Estimates, from a fitted model

Columns: ML-estimated Debye temperature θ_D [K]; ML-estimated formation enthalpy [eV/atom]; ML-estimated Young's modulus [GPa]
CaCoGe3 314 -0.42 100
HgSi5 369 0.06 120
YPtGe3 269 -0.73 130
SrNiGe3 321 -0.48 110
ordered Li0.5K0.5 153 0.00 4.6
Ir0.58Rh0.36Se1.8Na0.2 230 -0.52 100
La2Sn0.19Zr1.81O7 494 -3.77 210
ZrMnNb 312 -0.12 130
La2Ir2O7 391 -2.30 180
CeTiC2 467 -0.64 210
AsBiCl3KO3 206 -1.50 36
Sn2Pt3Se4 226 -0.52 100
Rb2Sr2NiSe2O2 194 -1.86 50
MnCo2Al9 522 -0.33 190
NbNiS2 359 -0.98 140
ordered In0.5Al0.5Co 429 -0.25 200
Cr5SnGe2 385 -0.08 150
La0.97K0.03Fe4As12 425 -0.39 210
TiGaIr2 338 -0.77 270
TlCr2Te4 159 -0.37 43
Pt0.9603Nb0.0297In0.08S2 237 -0.39 72
FeSnTb 271 -0.47 110
Sr8Si33.3Ga12.7 (Pm-3n, cubic) 374 -0.24 100